Surrogate-model predictions

Calculations on a Ga–Al defect pair (Ga_P–Al_In) in indium phosphide InP with ML-HSE yield a pair binding energy (n-type limit, EF = Ec, positive = bound) of -0.04 eV.

Calculations on C on Ge's site next to N on O's site in rutile GeO2 (space group P42/mnm) with ML-HSE yield a pair binding energy (C_Ge (q = 0) + N_O (q = -1) ⇌ (C_Ge-N_O) (q = -1), positive = bound) of 0.63 eV.

Calculations on a C–vacancy defect pair (C_i–V_N) in gallium nitride GaN with ML-estimated HSE yield a pair binding energy (V_N (q = +1) + C_i (q = -1) ⇌ (V_N-C_i) (q = 0), positive = bound) of 2.68 eV.

With ML-predicted HSE, we obtain for a defect pair of a vanadium interstitial and a single vacancy in Si a pair binding energy (EF = Ev + Eg/2, positive = bound) of 2.65 eV.

Calculations on interstitial Co next to interstitial K in β-Ga2O3 (space group C2/m) with surrogate HSE yield a pair binding energy (neutral pair from neutral constituents, positive = bound) of -0.3 eV.

With ML-predicted HSE, we obtain for an O–O defect pair (O_i–O_N) in sinoite (Si2N2O) a pair binding energy (neutral pair from neutral constituents, positive = bound) of 4.18 eV.

Calculations on Zn on Si's site next to interstitial H in α-quartz SiO2 (space group P3221) with surrogate HSE yield a pair binding energy (Zn_Si (q = -1) + H_i (q = +1) ⇌ (Zn_Si-H_i) (q = 0), positive = bound) of 2.26 eV.

With ML-HSE, we obtain for a Li–H defect pair (Li_i–H_i) in gallium arsenide GaAs a pair binding energy (H_i (q = -1) + Li_i (q = +1) ⇌ (H_i-Li_i) (q = 0), positive = bound) of 0.8 eV.

With estimated HSE, we obtain for a N–Te defect pair (N_i–Te_N) in aluminum nitride AlN a pair binding energy (EF = Ev + Eg/2, positive = bound) of 1.24 eV.

With ML-HSE, we obtain for interstitial Co next to interstitial Na in ZrSiO4 (space group I41/amd) a pair binding energy (neutral pair from neutral constituents, positive = bound) of 1.39 eV.

Calculations on Sc on Ga's site next to interstitial In in InGaZnO4 (space group P2/m) (an ordered alloy) with ML-predicted HSE yield a pair binding energy (p-type limit, EF = Ev, positive = bound) of 0.58 eV.

With surrogate HSE, we obtain for a Mn–Si defect pair (Mn_i–Si_Ti) in rutile TiO2 a pair binding energy (neutral pair from neutral constituents, positive = bound) of 0.29 eV.